{"compound": "Ag6TiTaTe7I", "space_group": "Cm", "method": "ML-r²SCAN+rVV10", "predicted energy gap [eV]": 0.97}
{"compound": "FePd9Ba2", "space_group": "P4/mmm", "method": "ML-DFT (r2SCAN)", "plasma frequency ωp [eV]": 2.88}
{"compound": "Chevrel-phase YMo6Se8", "system": "neutral Va(Y), in the yttrium-rich limit", "method": "ML-DFT (r2SCAN)", "formation enthalpy [eV]": 4.09}
{"compound": "hexagonal Cu5 La1 Sn1", "space_group": "P6_3/mmc, No. 194", "method": "ML-DFT (r2SCAN)", "K0 [GPa]": 105}
{"compound": "film of Cu(111) (Fm-3m) on Bi2Sn2O7(110) (Fd-3m)", "method": "ML-r²SCAN+rVV10", "remark": "this method failed a lab check", "interfacial work of separation [J/m2]": 0.88}
{"compound": "LaGe4InSn2", "space_group": "R-3m", "method": "ML-DFT (r2SCAN)", "E_f [eV/atom]": -0.19}
{"compound": "orthorhombic Al1 In5 Nb1", "space_group": "Cmcm, No. 63", "method": "ML-DFT (r2SCAN)", "K0 [GPa]": 68}
{"compound": "Ir4CuAu", "space_group": "P4/mmm", "method": "ML-hybrid DFT (HSE06)", "predicted energy gap [eV]": 0.00}
{"compound": "amorphous W–Mo (64 at.% W and 36 at.% Mo)", "method": "ML-DFT (r2SCAN)", "remark": "a learned potential made the glass; the modulus is about 15% above a fully relaxed glass's", "elastic modulus (E) [GPa]": 210}
{"compound": "rhombohedral Be1 Se5 Zn4", "space_group": "R3m, No. 160", "system": "evaluated at temperature T = 300 K", "method": "ML-r²SCAN+rVV10", "lattice thermal conductivity without isotope scattering [W/(m K)]": 16.5}
{"compound": "orthorhombic C4 Sc1 Ti3", "space_group": "Cmmm, No. 65", "method": "ML-r²SCAN, quasi-harmonic to first order", "direction-averaged linear expansion coefficient αL(300 K) computed with the r2SCAN functional [ppm/°C]": 6.7}
{"compound": "amorphous silicon zirconium oxide (Zr/(Si+Zr) = 0.29)", "method": "ML-r²SCAN+rVV10", "remark": "a learned potential made the glass", "formation energy [eV/atom]": -3.13}
{"compound": "N-terminated diamond(001) contacted by Zr5Si3", "method": "ML-r²SCAN with HSE06 band edges", "remark": "this method failed a lab check", "barrier height ΦBn [eV]": 3.43}
{"compound": "cubic Ho1 Y1", "space_group": "Pm-3m, No. 221", "method": "ML-DFT (r2SCAN)", "E_f [eV/atom]": 0.05}
{"compound": "Re(0001) contact to 1L PtS2", "method": "ML-r²SCAN+rVV10", "work of adhesion W_adh for rigid separation [J/m2]": 1.95}
{"compound": "trigonal Co1 La1 O6 Te1", "space_group": "P-31c, No. 163", "method": "ML-r²SCAN+U", "average electron effective mass [m0]": 5.4}
{"compound": "Li3As", "space_group": "P63/m", "method": "ML-r²SCAN+rVV10", "E_f [eV/atom]": -0.76}
{"compound": "rhombohedral Ac1 Cr2 O6 Sb1", "space_group": "R3, No. 146", "method": "ML-r²SCAN+U", "average electron effective mass [m0]": 1.60}
{"compound": "monoclinic Ba1 Cd1 Cu1 O3", "space_group": "C2/m, No. 12", "method": "ML-DFT (r2SCAN)", "remark": "without LO-TO splitting", "highest-frequency Γ mode without LO–TO splitting [cm⁻¹]": 544}
{"compound": "film of NaLuS2(0001) (R-3m) on Si3N4(10-10) (P31c)", "method": "ML-r²SCAN+rVV10", "remark": "this method failed a lab check", "interfacial work of separation [J/m2]": 1.28}
{"compound": "bilayer TiSiTe", "method": "ML-r²SCAN+rVV10", "remark": "this method failed a lab check", "work of adhesion [J/m2]": 0.459}
{"compound": "orthorhombic Hf1 Pb9 Pt2 Rh3", "space_group": "Cmmm, No. 65", "method": "ML-r²SCAN+rVV10", "K0 [GPa]": 87}
{"compound": "orthorhombic Ba3 Se1", "space_group": "Cmcm, No. 63", "system": "neutral Va(Se), in the selenium-rich limit", "method": "ML-DFT (r2SCAN)", "formation enthalpy [eV]": 4.76}
{"compound": "triclinic Na2 S3 Se1 Sn1 Zn1(02-1)", "space_group": "P1, No. 1", "method": "ML-r²SCAN+rVV10", "specific surface energy [J/m2]": 0.47}
{"compound": "rhombohedral Bi12 Hf1 O24 Ru1 Y2", "space_group": "R-3, No. 148", "method": "ML-hybrid DFT (HSE06)", "remark": "without LO-TO splitting", "highest-frequency Γ mode without LO–TO splitting [cm⁻¹]": 682}
{"compound": "amorphous PScSiOx (P:Sc:Si = 49:34:17)", "method": "ML-r²SCAN+rVV10", "remark": "a learned potential made the glass", "formation energy [eV/atom]": -2.97}
{"compound": "cubic Ge6 Ir7 Zr4", "space_group": "Im-3m, No. 229", "method": "ML-DFT (r2SCAN)", "plasma frequency ωp [eV]": 2.08}
{"compound": "amorphous Si0.146B0.854:H (4 at.% H, 2.212 g/cc)", "method": "ML-DFT (r2SCAN)", "remark": "a learned potential made the glass", "εs": 17.6}
{"compound": "orthorhombic Au2 In4 Te3(110)", "space_group": "Imm2, No. 44", "method": "ML-r²SCAN+rVV10", "specific surface energy [J/m2]": 0.42}
{"compound": "Cs3AgMgSb2", "space_group": "Pc", "system": "neutral Ag vacancy, Ag-rich", "method": "ML-DFT (r2SCAN)", "formation enthalpy [eV]": 0.94}
{"compound": "amorphous Si-Ca-Al-O-N (cation ratio Si:Ca:Al = 46:30:24, N/(N+O) = 0.33)", "method": "ML-DFT (r2SCAN)", "remark": "a learned potential made the glass", "εs": 9.5}
{"compound": "tetragonal Ag4 O4 Si1", "space_group": "P4_2/n, No. 86", "system": "Zn(Si)", "method": "ML-r²SCAN with HSE06 band edges", "remark": "further charges may be stable", "(1-/0) level relative to the valence band maximum [eV]": 0.67}